* KCa(NO2)3 [No. 146]: ML-r2SCAN ionic permittivity 3.5
* K2S2 [P3m1]: ML-r2SCAN and r2SCAN+rVV10 ionic permittivity 2.0
* Pr2Y3Mo5O16 [No. 121]: ML-r2SCAN+U and HSE06 ionic permittivity 14
* In10Po10BrCl [No. 2]: ML-r2SCAN ionic permittivity 8
* Mg7Si8O22(O2) [No. 12]: ML-r2SCAN ionic permittivity 3.5
* Sr6Ga3Sn2BiO14 [No. 12]: ML-r2SCAN ionic permittivity 17
* NiMnTi2O6 [No. 146]: ML-r2SCAN+U and HSE06 ionic permittivity 15
* lithium antimonate [No. 161]: ML-r2SCAN ionic permittivity 9
* PbVTeO6 [No. 12]: ML-r2SCAN+U and HSE06 ionic permittivity 20
* OsWI2Cl2 [No. 11]: ML-r2SCAN and r2SCAN+rVV10 ionic permittivity 1.0
* Y2HfSe5 [Cmcm]: ML-r2SCAN ionic permittivity 7
* GdRuO4 [No. 14]: ML-r2SCAN and HSE06 ionic permittivity 25
* La2VSb2WO10 [No. 139]: ML-PBEsol+U ionic permittivity 22
* VO2H [No. 60]: ML-r2SCAN ionic permittivity 7
* barium antimonate [No. 162]: ML-r2SCAN ionic permittivity 6
* CaAs2O6 [P-31m]: ML-r2SCAN ionic permittivity 6
* CaMg3O4 [No. 65]: ML-r2SCAN ionic permittivity 10
* Sr2LaNbO6 [No. 166]: ML-r2SCAN ionic permittivity 34
* Tl2CuSbS4 [No. 82]: ML-r2SCAN ionic permittivity 16
* Ba3Mg2Cu2P4 [No. 164]: ML-r2SCAN ionic permittivity 9
* CuB2H30C26 [P-1]: ML-r2SCAN ionic permittivity 0.7
* Rb2PtBr4 [No. 123]: ML-r2SCAN and r2SCAN+rVV10 ionic permittivity 1.7
* CuMgPdO4 [Imma]: ML-r2SCAN ionic permittivity 3.9
* Rb2Mg3S4 [No. 69]: ML-r2SCAN ionic permittivity 5
* GaCSbO6 [C2/c]: ML-r2SCAN+U and HSE06 ionic permittivity 6
* trisodium oxybromide [No. 62]: ML-r2SCAN and r2SCAN+rVV10 ionic permittivity 6
* Y2Al2O7 [No. 227]: ML-r2SCAN+U ionic permittivity 15
* Y5W2O12 [Pmn21]: ML-r2SCAN+U and HSE06 ionic permittivity 12
* CaTiCu2PdO7 [P222]: ML-r2SCAN ionic permittivity 15
* Hg3Te2Br2 [No. 199]: ML-r2SCAN and r2SCAN+rVV10 ionic permittivity 13
* Fr6ZnB4O10 [No. 2]: ML-r2SCAN and HSE06 ionic permittivity 6
* Sr4MgO5 [No. 166]: ML-r2SCAN and r2SCAN+rVV10 ionic permittivity 17